Task: estimate the ML-DFT-HSE06 result for Ga₃Mn₂Mg₂Te₄S₄ in #99.
Answer: high-frequency dielectric constant ε∞ 6.31

Task: estimate the ML-DFT-r2SCAN result for Mo₂NaO₅ in #62.
Answer: E_form -2.08 eV/atom

Task: estimate the ML-DFT-r2SCAN result for HfTi3Si3B2 in Cmcm.
Answer: shear modulus G 135 GPa

Task: estimate the ML-DFT-r2SCAN result for Bi₂Nb₃Ta₂Mg₁₀S₈ in #99.
Answer: bulk modulus B0 83 GPa